According to ML-DFT-r2SCAN, CrIr2Zn2 (space group I4/mmm) has a density of states at the Fermi level with spin-orbit coupling of 0.31 per eV per atom.
According to ML-DFT-r2SCAN, La3Pt8In (space group R3m, No. 160) has a density of states at the Fermi level with spin-orbit coupling of 0.59 per eV per atom.
According to ML-DFT-r2SCAN, Tl15Tc3TeRhAu6 (space group Amm2, No. 38) has a density of states at the Fermi level with spin-orbit coupling of 0.42 per eV per atom.
According to ML-DFT-r2SCAN, Ge2NbGa (space group I4/mmm) has a density of states at the Fermi level with spin-orbit coupling of 0.33 per eV per atom.